Values estimated by a neural network for materials that may not exist (not first-principles results):

| crystal | theory | remark | Young's modulus E [GPa] |
|---|---|---|---|
| amorphous Ge41Te44Se15 | ML-r²SCAN+rVV10 | a learned potential made the glass | 24.3 |
| Nb-Mg-La-O glass (cation ratio Nb:Mg:La = 44:31:25) | ML-r²SCAN+rVV10 | a learned potential made the glass | 90 |
| (Si₀.₆₃Sn₀.₂₁Ge₀.₁₆)O₂ glass | ML-r²SCAN+rVV10 | a learned potential made the glass | 64 |
| amorphous In15Ge85 | ML-r²SCAN+rVV10 | a learned potential made the glass | 71 |
| Hf-doped Nb₂O₅ glass (3 cation % Hf) | ML-r²SCAN+rVV10 | a learned potential made the glass | 65 |
| Hf₂₁.₂Si₁₄.₇O₄₈.₇N₁₅.₄ glass | ML-r²SCAN+rVV10 | a learned potential made the glass | 132 |
| indium-selenium-sulfur glass (33 at.% In, 25 at.% Se and 42 at.% S) | ML-r²SCAN+rVV10 | a learned potential made the glass | 33.9 |
| gallium-germanium-antimony-tellurium glass (17 at.% Ga, 62 at.% Ge, 3 at.% Sb and 18 at.% Te) | ML-r²SCAN+rVV10 | a learned potential made the glass | 64 |
| germanium-arsenic-antimony-selenium glass (46 at.% Ge, 19 at.% As, 2 at.% Sb and 33 at.% Se) | ML-r²SCAN+rVV10 | a learned potential made the glass | 37.6 |
| Sn-Zn-Ge-O glass (cation ratio Sn:Zn:Ge = 49:39:12) | ML-r²SCAN+rVV10 | a learned potential made the glass | 111 |
| Ta-Si-Hf-Zr-O glass (cation ratio Ta:Si:Hf:Zr = 31:25:23:21) | ML-r²SCAN+rVV10 | a learned potential made the glass | 97 |
| amorphous In38W34Zn28 oxide | ML-r²SCAN+rVV10 | a learned potential made the glass | 71 |
| gallium-antimony glass (62 at.% Ga and 38 at.% Sb) | ML-r²SCAN+rVV10 | a learned potential made the glass | 54 |
| Ta-W-Ti-O glass (cation ratio Ta:W:Ti = 58:36:6) | ML-r²SCAN+rVV10 | a learned potential made the glass | 63 |
| tantalum-titanium-nickel glass (41 at.% Ta, 41 at.% Ti and 18 at.% Ni) | ML-r²SCAN | a learned potential made the glass; the modulus is about 15% above a fully relaxed glass's | 109 |
| germanium-tellurium-sulfur glass (24 at.% Ge, 53 at.% Te and 23 at.% S) | ML-r²SCAN+rVV10 | a learned potential made the glass | 19.0 |
| B-Sr-Zr-Al-O glass (cation ratio B:Sr:Zr:Al = 30:29:27:14) | ML-r²SCAN+rVV10 | a learned potential made the glass | 74 |
| zirconium-tellurium-selenium glass (32 at.% Zr, 37 at.% Te and 31 at.% Se) | ML-r²SCAN+rVV10 | a learned potential made the glass | 34.0 |
| amorphous La36Bi33Nb31 oxide | ML-r²SCAN+rVV10 | a learned potential made the glass | 63 |
| germanium-silicon-phosphorus-sulfur glass (49 at.% Ge, 5 at.% Si, 18 at.% P and 28 at.% S) | ML-r²SCAN+rVV10 | a learned potential made the glass | 51.7 |
| Hf-Al-In-Zn-O glass (cation ratio Hf:Al:In:Zn = 27:26:24:23) | ML-r²SCAN+rVV10 | a learned potential made the glass | 122 |
| iron-titanium-chromium-boron glass (59 at.% Fe, 12 at.% Ti, 9 at.% Cr and 20 at.% B) | ML-r²SCAN | a learned potential made the glass; the modulus is about 15% above a fully relaxed glass's | 160 |
| magnesium-lithium-titanium-nitrogen glass (33 at.% Mg, 25 at.% Li, 19 at.% Ti and 23 at.% N) | ML-r²SCAN | a learned potential made the glass; the modulus is about 15% above a fully relaxed glass's | 65 |
| amorphous Zn41Al35Si14Sn10 oxide | ML-r²SCAN+rVV10 | a learned potential made the glass | 110 |
| amorphous Si64Y21P15 oxide | ML-r²SCAN+rVV10 | a learned potential made the glass | 67 |
| Te-Pb-O glass (cation ratio Te:Pb = 68:32) | ML-r²SCAN+rVV10 | a learned potential made the glass | 33.6 |
| tungsten-tellurium-selenium glass (10 at.% W, 12 at.% Te and 78 at.% Se) | ML-r²SCAN+rVV10 | a learned potential made the glass | 15.1 |
| amorphous Ni73Ge27 oxide | ML-r²SCAN+rVV10 | a learned potential made the glass | 95 |
| amorphous Al85Ba11B4 oxide | ML-r²SCAN+rVV10 | a learned potential made the glass | 116 |
| B₀.₉₄₁N₀.₀₅₉:H glass (32 at.% H, 1.881 g/cc) | ML-r²SCAN+rVV10 | a learned potential made the glass | 174 |
| iron-nickel-hafnium glass (46 at.% Fe, 38 at.% Ni and 16 at.% Hf) | ML-r²SCAN | a learned potential made the glass; the modulus is about 15% above a fully relaxed glass's | 130 |
| iron-aluminum-titanium glass (81 at.% Fe, 10 at.% Al and 9 at.% Ti) | ML-r²SCAN | a learned potential made the glass; the modulus is about 15% above a fully relaxed glass's | 137 |